None of the values below was calculated or measured; each is a machine-learned estimate of what the named method would yield. Some random noise has been added.

For Pd (111) bonded to Si3N4 (10-10) (β-silicon nitride structure) with 1.4e15 B atoms per square centimetre in between (remark: not checked against measurements), the ML-estimated r²SCAN work of separation (relaxed separated slabs minus the joined interface, per unit area, with the impurity on its preferred side) is about 2.6 J/m2.
Evaluating the relaxed interfacial work of separation for an overlayer of W (110) on B-terminated Mo2B (001) (CuAl2 type) with 6.5e14 Cr atoms per square centimetre at the buried interface (remark: not checked against measurements) with ML-estimated r²SCAN gives 3.9 J/m2.
According to ML-estimated r²SCAN, the relaxed separation work (lower of the values for leaving the impurity on the film or on the substrate) for the TiN (001)/Mo2C (111) (ζ-Fe2N type) interface with 4.8 atoms of B per square nanometre (remark: not checked against measurements) equals 1.6 J/m2.
For the work of adhesion (energy per area to part the interface into relaxed surfaces, leaving the impurity where the energy is lower) of an interface holding 7.8e14 O atoms per square centimetre between Nb (110) and N-terminated Ta2N (-12-11) (ε-Fe2N type) (remark: this method has passed no lab check, and failed one on pairs that react), ML-estimated r2SCAN+rVV10 yields about 2.6 J/m2.
Our ML-estimated r²SCAN estimate of the relaxed adhesion energy (work per area to split the interface, minimized over which surface keeps the impurity) for the Os (0001)/B-terminated ScB2 (0001) (aluminium diboride type) stack with 10.0 atoms/nm² of Cl between the layers (remark: not checked against measurements) is about 0.6 J/m2.
For the interface between Pb (001) and LiNbO3 (11-20) (lithium niobate type) containing 4.9e14 atoms/cm² of H (remark: this method failed a lab check: a work of adhesion's change between two substrates), the impurity-modified work of separation expected from ML-estimated r2SCAN+rVV10 is 0.4 J/m2.
The ML-estimated r²SCAN relaxed separation energy per unit area for the interface between Pd (111) and MoO2 (-101) (tugarinovite type) containing an amount of H equivalent to 0.38 ML (remark: not checked against measurements) is 0.33 J/m2.
System: CuPd (110) on SiO2 (111) (α-cristobalite structure) with 1.9e14 Si atoms per square centimetre where the two meet (remark: this method failed a lab check: a work of adhesion's change between two substrates); functional: ML-estimated r2SCAN+rVV10; relaxed work of separation (impurity left on the energetically preferred surface): about 0.8 J/m2.
We consider Au (111) bonded to Ti-terminated PbTiO3 (100) (tetragonal perovskite type) with N at a coverage of 0.44 ML in between (remark: not checked against measurements), for which the ML-estimated r²SCAN relaxed work of separation (cost per unit area of detaching the film, with the impurity on the more favourable face) is 0.1 J/m2.
Checked the ML-estimated r2SCAN+rVV10 relaxed interfacial work of separation for Pd (111) on Pt-terminated PtCoO2 (0001) (delafossite type) with Cl at an areal density of 4.2 nm^-2 trapped beneath the film (remark: this method has passed no lab check, and failed one on pairs that react) and got about 1.9 J/m2.
We consider La2SiO5 (-101) (X1 oxyorthosilicate type) coated with CuPd (110), with Cl at 0.75 monolayer coverage at the boundary (remark: not checked against measurements), for which the ML-estimated r²SCAN interfacial work of separation is 1.0 J/m2.
The ML-estimated r²SCAN relaxed separation work for the Na (110)/BaO (001) (rock salt type) junction incorporating an amount of S equivalent to 2/3 ML (remark: not checked against measurements) is 0.0 J/m2.
In the ML-estimated r²SCAN description of Pb (111)/Ti-terminated Ti2AlC (0001) (211 MAX type) with 4.1 atoms/nm² of S between film and substrate (remark: not checked against measurements), the work of separation is 0.63 J/m2.
ML-estimated r²SCAN puts the work of separation (relaxed, with the impurity staying on whichever surface gives the lower energy) for In (101) in contact with HfO2 (101) (tetragonal zirconia structure) across an interface containing 12.5 Si atoms per square nanometre (remark: not checked against measurements) at 0.6 J/m2.
Applied to LaAlO3 (11-20) (rhombohedral perovskite type) covered first with Cl at 7.4 atoms per nm² and then with TiN (001) (remark: not checked against measurements), ML-estimated r²SCAN gives the work of separation (relaxed separated slabs minus the joined interface, per unit area, with the impurity on its preferred side) as 0.40 J/m2.
The relaxed work of separation (cost per unit area of detaching the film, with the impurity on the more favourable face) obtained with ML-estimated r²SCAN for Pt (001) on Sr-terminated SrHfO3 (101) (orthorhombic perovskite type) with a sheet density of 4.5e14 O atoms per cm² where the two meet (remark: not checked against measurements) is 1.1 J/m2.
